Estimates, from a fitted model

Columns: ML-estimated Poisson's ratio; ML-estimated Debye temperature [kelvin]; ML-estimated atomic volume [Å³]; ML-estimated hardness [gigapascals]; ML-estimated melting point [K]
GaNb4TiN4 = 0.27 534 11.82 8 2300
TlIn2Sb3 = 0.30 179 32.9 1.8 660
O0.032Al0.768Co6.32W0.88 = 0.29 454 11.55 5.1 1500
Sr2La5LiGa4O16 = 0.28 433 13.16 7.8 1800
Fe2AlBr2 = 0.28 198 21.0 2.4 960
Cu2Zr = 0.34 307 15.29 4.8 1300
La2AlNi2.7Rh6.3 = 0.32 334 16.37 6.2 1700
Zr0.92Y0.08Ni2 = 0.31 367 14.28 9 1700
Ta2Ge = 0.28 345 16.66 10 2500
Cd41N8 = 0.35 166 19.89 1.7 630
Bi4Ni4Ti2Hf = 0.29 259 19.94 4.2 1300
Ti5HfC6 = 0.18 795 10.91 28 3300
CaNd2Y2O7 = 0.28 449 14.47 8 2300
Ti3Zr2N2O3 = 0.27 583 11.23 13 2400
Si0.9As0.1C1.017Ge0.019 = 0.17 978 10.86 27 2500
CaP (calcium monophosphide) = 0.24 409 24.3 4.2 1700